Read every value below as a machine-learned estimate of what the stated method would give, not as a calculation or measurement. Some random noise has been added.

Our ML-predicted HSE06 estimate of the interstitial trapping energy (energy before capture minus energy after, neutral charge states throughout) for the complex formed when interstitial Cu joins a complex of one vacancy and three Se on adjoining lattice sites in Si is 2.38 eV.
This section concerns a defect pair in germanium with Ba substituting for Ge next to the Al_i defect, whose binding energy (separated minus paired, all defects neutral) in ML-predicted HSE06 is 2.5 eV.
At the ML-predicted HSE06 level, the capture energy (drop in energy on adding one neutral interstitial to the neutral cluster) for Si (Fd-3m) containing an interstitial Cr atom attached to a single SnV defect is about 2.1 eV.
We report the ML-predicted HSE06 pairing energy (isolated neutral defects minus neutral pair, positive if bound) for Li at a site normally held by Si immediately neighbouring an extra Al atom between lattice sites in SiGe, ordered as zinc blende (the real alloy is random) as 3.10 eV.
According to ML-predicted HSE06, the complex binding energy (sum of the two neutral formation energies minus that of the neutral pair) for the Ru_i defect and a substitutional Ca atom side by side in Si (Fd-3m) equals 2.63 eV.
Estimated total binding energy for the vacancy-dopant cluster SbAs2V in Si (Fd-3m) (remark: all defects neutral) (ML-predicted HSE06): 4.9 eV.
The value we adopt for the ML-predicted HSE06 binding energy (drop in energy from two distant neutral defects to one neutral pair) of C substituting for Si immediately neighbouring Cl on the Si sublattice in Si is about 1.0 eV.
